A fitted model's guesses for known or invented materials (not calculations):

According to ML-r²SCAN+rVV10, a film of CuGaS2(103) (I-42d) on MoS2(0001) (P6_3/mmc) (remark: this method failed a lab check) has a W_sep of 0.25 J m-2. At the ML-r²SCAN+rVV10 level, a film of Pt2Si3(10-10) (P6_3/mmc) on Bi2Al4O9(010) (Pbam) (remark: this method failed a lab check) shows a W_sep of 1.11 J m-2. According to ML-r²SCAN+rVV10, a film of Nb(110) (Im-3m) on KPrS2(0001) (R-3m) (remark: this method failed a lab check) has a W_sep of 0.28 J m-2. At the ML-r²SCAN+rVV10 level, a film of Nb5N6(0001) (P6_3/mcm) on Rh(111) (Fm-3m) (remark: this method failed a lab check) shows a W_sep of 3.16 J m-2. At the ML-r²SCAN+rVV10 level, a film of Ti(0001) (P6_3/mmc) on BaS(100) (Fm-3m) (remark: this method failed a lab check) shows a W_sep of 1.29 J m-2. According to ML-r²SCAN+rVV10, Immm Na2PtO2(011) on C2221 Y3TaO7(110) (remark: this method failed a lab check) has a W_sep of 1.27 J m-2. At the ML-r²SCAN+rVV10 level, a film of ZrO2(100) (Pca2_1) on ScAl3(100) (Pm-3m) (remark: this method failed a lab check) shows a W_sep of 2.06 J m-2. At the ML-r²SCAN+rVV10 level, P-3m1 PtTe2(0001) on Pnnm CuSe2(010) (remark: this method failed a lab check) shows a W_sep of 0.44 J m-2. According to ML-r²SCAN+rVV10, R-3m KTbS2(0001) on P-3m1 Mg3Nb6O11(0001) (remark: this method failed a lab check) has a W_sep of 0.90 J m-2. According to ML-r²SCAN+rVV10, a film of CrO2(100) (P4_2/mnm) on Ag(110) (Fm-3m) (remark: this method failed a lab check) has a W_sep of 1.42 J m-2. At the ML-r²SCAN+rVV10 level, a film of AlF3(01-12) (R-3c) on YCrO3(100) (Pnma) (remark: this method failed a lab check) shows a W_sep of 2.09 J m-2. At the ML-r²SCAN+rVV10 level, a film of Ca3PN(100) (Pm-3m) on PbSe(100) (Fm-3m) (remark: this method failed a lab check) shows a W_sep of 1.06 J m-2. At the ML-r²SCAN+rVV10 level, a film of AlB2(10-12) (P6/mmm) on Ba3P2O8(01-15) (R-3m), lattice match 2 (remark: this method failed a lab check) shows a W_sep of 1.05 J m-2. According to ML-r²SCAN+rVV10, I4/mmm SrGa4(101) on P-4m2 AlGaAs2(112) [zincblende (110)] (remark: this method failed a lab check) has a W_sep of 1.16 J m-2. At the ML-r²SCAN+rVV10 level, a film of AuZn(110) (Pm-3m) on KBr(110) (Fm-3m) (remark: this method failed a lab check) shows a W_sep of 0.41 J m-2. At the ML-r²SCAN+rVV10 level, a film of KZnF3(110) (Pm-3m) on BaAl2O4(0001) (P6_322) (remark: this method failed a lab check) shows a W_sep of 1.54 J m-2. At the ML-r²SCAN+rVV10 level, a film of ZrAl3(101) (I4/mmm) on NiSi(001) (Pnma) (remark: this method failed a lab check) shows a W_sep of 3.14 J m-2. At the ML-r²SCAN+rVV10 level, a film of Ag(111) (Fm-3m) on NdGaO3(110) (Pnma) (remark: this method failed a lab check) shows a W_sep of 0.82 J m-2. At the ML-r²SCAN+rVV10 level, P4132 Nb3Al2C(100) on Cmc21 Si2N2O(110) (remark: this method failed a lab check) shows a W_sep of 2.70 J m-2. At the ML-r²SCAN+rVV10 level, Fm-3m CaF2(110) on P2/c InNbO4(110) (remark: this method failed a lab check) shows a W_sep of 1.21 J m-2. According to ML-r²SCAN+rVV10, a film of CdS(100) (F-43m) on FeCo(110) (Pm-3m) (remark: this method failed a lab check) has a W_sep of 2.29 J m-2. At the ML-r²SCAN+rVV10 level, a film of Cu2CdSnTe4(101) (I-42m) on Li2CN2(101) (I4/mmm) (remark: this method failed a lab check) shows a W_sep of 0.37 J m-2. At the ML-r²SCAN+rVV10 level, a film of Li2S(111) (Fm-3m) on MgPSe3(0001) (R-3) (remark: this method failed a lab check) shows a W_sep of 0.24 J m-2. At the ML-r²SCAN+rVV10 level, Fm-3m LiBr(100) on P42/mnm CoF2(100) (remark: this method failed a lab check) shows a W_sep of 0.45 J m-2. According to ML-r²SCAN+rVV10, Fm-3m NaBr(100) on P63/mmc Hf2S(0001) (remark: this method failed a lab check) has a W_sep of 0.95 J m-2. According to ML-r²SCAN+rVV10, Fm-3m Ca(111) on Fm-3m MgO(100) (remark: this method failed a lab check) has a W_sep of 0.44 J m-2. According to ML-r²SCAN+rVV10, a film of ErSb(100) (Fm-3m) on ScPdSb(110) (F-43m) (remark: this method failed a lab check) has a W_sep of 1.42 J m-2. At the ML-r²SCAN+rVV10 level, a film of LaZn5(10-10) (P6/mmm) on Nb5Te4(110) (I4/m) (remark: this method failed a lab check) shows a W_sep of 1.36 J m-2. According to ML-r²SCAN+rVV10, a film of B6As(0001) (R-3m) on MgTe2(100) (Pa-3) (remark: this method failed a lab check) has a W_sep of 1.67 J m-2. At the ML-r²SCAN+rVV10 level, a film of Ca2PI(10-14) (R-3m) on Al2Ge2O7(100) (C2/c) (remark: this method failed a lab check) shows a W_sep of 1.12 J m-2. According to ML-r²SCAN+rVV10, a film of MgF2(101) (P4_2/mnm) on CoSi2(111) (Fm-3m) (remark: this method failed a lab check) has a W_sep of 0.71 J m-2. According to ML-r²SCAN+rVV10, R-3m CdCN2(01-12) on C2/m BiS2(10-1) (remark: this method failed a lab check) has a W_sep of 0.60 J m-2.